ML-r2SCAN meta-GGA predicts that Cs3P6N11 (P4132) has a gravimetric heat capacity at constant volume (298 K) of 0.404 J/g·K.